Surrogate-model predictions

With surrogate r2SCAN+rVV10, we obtain for Pnma SrNbO3(100) on Pnma GdScO3(100) (remark: this method failed a lab check: work of separation) a work per unit area to separate the interface into two free surfaces of 3.3 J/m^2.

Calculations on orthorhombic indium phosphate (001) covered by cubic YPt3 (100) with surrogate r2SCAN+rVV10 (remark: this method failed a lab check: work of separation) yield a work per unit area to separate the interface into two free surfaces of 2.5 J/m^2.

With surrogate r2SCAN+rVV10, we obtain for Fd-3m LiGa(111) on F-43m ZnTe(111)B (remark: this method failed a lab check: work of separation) a work per unit area to separate the interface into two free surfaces of 0.9 J/m^2.

With surrogate r2SCAN+rVV10, we obtain for the iridium monosilicide (011)/lanthanum (111) interface (remark: this method has passed no lab check, and failed one on pairs that react) a reversible work per unit area to separate the interface into two free surfaces of 3.4 J/m^2.

Calculations on cubic zinc diselenide (110) covered by tetragonal Mo3B2 (110) with surrogate r2SCAN+rVV10 (remark: this method failed a lab check: work of separation) yield a work per unit area to separate the interface into two free surfaces of 3.4 J/m^2.

With surrogate r2SCAN+rVV10, we obtain for R-3m Bi2Te3(0001) on P63mc CdBr2(0001) [4H polytype] a work per unit area to separate the interface into two free surfaces of 0.2 J/m^2.

With surrogate r2SCAN+rVV10, we obtain for P63/mmc Ti3Al(10-10) on I4/mcm BaTe2(100) (remark: this method failed a lab check: work of separation) a work per unit area to separate the interface into two free surfaces of 2.1 J/m^2.

Calculations on tetragonal XeIF7 (001) covered by cubic TiIr3 (100) with surrogate r2SCAN+rVV10 (remark: this method failed a lab check: work of separation) yield a work per unit area to separate the interface into two free surfaces of 0.7 J/m^2.

Calculations on cubic scandium trialuminide (111) covered by rhombohedral B13C2 (0001) with surrogate r2SCAN+rVV10 yield a work per unit area to separate the interface into two free surfaces of 3.5 J/m^2.

Calculations on trigonal thulium oxysulfide (0001) covered by B1 terbium monotelluride (100) with surrogate r2SCAN+rVV10 (remark: this method failed a lab check: work of separation) yield a work per unit area to separate the interface into two free surfaces of 1.1 J/m^2.

Calculations on cubic scandium trialuminide (110) covered by tetragonal yttrium disilicide (001) with surrogate r2SCAN+rVV10 yield a work per unit area to separate the interface into two free surfaces of 2.4 J/m^2.

Calculations on tetragonal Ti5Si4 (001) covered by β-Mn-type Mo3Al2C (100) with surrogate r2SCAN+rVV10 yield a work per unit area to separate the interface into two free surfaces of 4.9 J/m^2.

Calculations on Pm-3m TmMg(100) on Pm-3m Ba3SnO(100) with surrogate r2SCAN+rVV10 yield a work per unit area to separate the interface into two free surfaces of 1.7 J/m^2.

With surrogate r2SCAN+rVV10, we obtain for Pm-3m SrHg(100) on Fm-3m Li2Te(111) (remark: this method failed a lab check: work of separation) a work per unit area to separate the interface into two free surfaces of 0.7 J/m^2.

Calculations on P42/mnm MoO2(100) on Pnma NiSi(011) with surrogate r2SCAN+rVV10 yield a work per unit area to separate the interface into two free surfaces of 1.7 J/m^2.

With surrogate r2SCAN+rVV10, we obtain for orthorhombic Pt3Ge2 (101) covered by body-centered cubic tantalum (100) a work per unit area to separate the interface into two free surfaces of 4.4 J/m^2.

With surrogate r2SCAN+rVV10, we obtain for orthorhombic dicalcium silicate (010) covered by hexagonal titanium (0001) (remark: this method failed a lab check: work of separation) a work per unit area to separate the interface into two free surfaces of 1.5 J/m^2.

With surrogate r2SCAN+rVV10, we obtain for orthorhombic dimolybdenum carbide (101) covered by hexagonal holmium (0001) a work per unit area to separate the interface into two free surfaces of 4.1 J/m^2.

Calculations on the cobalt disilicide (111)/rhodium (111) interface with surrogate r2SCAN+rVV10 (remark: this method has passed no lab check, and failed one on pairs that react) yield a reversible work per unit area to separate the interface into two free surfaces of 4.7 J/m^2.

With surrogate r2SCAN+rVV10, we obtain for tetragonal copper gallium diselenide (110) covered by cubic ScPt3 (110) (remark: this method failed a lab check: work of separation) a work per unit area to separate the interface into two free surfaces of 2.2 J/m^2.

Calculations on hexagonal gallium(II) sulfide (0001) covered by orthorhombic tungsten diphosphide (021) with surrogate r2SCAN+rVV10 (remark: this method failed a lab check: work of separation) yield a work per unit area to separate the interface into two free surfaces of 0.2 J/m^2.

Calculations on the TaN-terminated ditantalum nitride (11−21)/platinum (001) interface with surrogate r2SCAN+rVV10 (remark: this method has passed no lab check, and failed one on pairs that react) yield a reversible work per unit area to separate the interface into two free surfaces of 5.4 J/m^2.

With surrogate r2SCAN+rVV10, we obtain for tantalum nitride (10-10) [P-6m2] covered by tetragonal dimolybdenum nitride (100) a work per unit area to separate the interface into two free surfaces of 3.9 J/m^2.

Calculations on cubic manganese sulfide (100) covered by hexagonal Hf5Al3N (10-10) with surrogate r2SCAN+rVV10 (remark: this method failed a lab check: work of separation) yield a work per unit area to separate the interface into two free surfaces of 1.5 J/m^2.